A fitted model's guesses for materials that may not exist (not first-principles results)

[ML-r2SCAN] Na₂LaAcSe₂N₂H₂ (space group P3̄m1, #164): net moment = 0.000 μB/atom
[ML-r2SCAN] Mg₈Nb₃SiSnN₁₃ (space group Pmn2₁, #31): largest shear d = 16.4 pC/N
[ML-r2SCAN] WAl2Ni (space group I4/mmm): least unscreened plasma energy over polarisations = 3.35 eV
[ML-r2SCAN] La₃AuMn₃Sn₂ (space group P6̄2m, #189): interband ε2 (1.25 eV) = 25.3